ML-r²SCANh gives Cs$_2$VTe$_2$S (C2/m) (remark: without LO-TO splitting) a top optical phonon of 471 cm⁻¹.

ML-HSE06 gives Ca16FeSi7O32 (P1) an electronic permittivity of 3.1.